Estimates from a network trained on simulations for known or invented materials

Compound	Space group	Functional	Phonon-limited resistivity at 300 K [μΩ cm]
CuSrSb₂	P4/nmm, tetragonal	ML-DFT (r2SCAN)	43.1
Ag₃Mg₂GeAsP₂	F4̄3m, cubic	ML-PBEsol with spin–orbit coupling	54
RhFeMn	Pnma, orthorhombic	ML-DFT (PBEsol)	34.0
La₂Re₂B₂Rh₃C₂	P2₁/c, monoclinic	ML-DFT (r2SCAN)	67
Pd₄Nb₅As₄	I4/m, tetragonal	ML-DFT (PBEsol)	83
Nb₂Sr₃O₇	I4/mmm, tetragonal	ML-DFT (r2SCAN)	22.8
SnCo₂Ba₂Ge	F4̄3m, cubic	ML-PBEsol with spin–orbit coupling	113
AuPt₄U	F4̄3m, cubic	ML-DFT (r2SCAN)	50
molybdenum hemicarbide	Pmmn, orthorhombic	ML-DFT (r2SCAN)	24.4
YVAg2	Fm-3m	ML-DFT (r2SCAN)	50
CuPt₅Co₂	I4/mmm, tetragonal	ML-DFT (r2SCAN)	10.0
CuSc₂Zr₂Se₅	P6₃/mmc, hexagonal	ML-PBEsol with spin–orbit coupling	100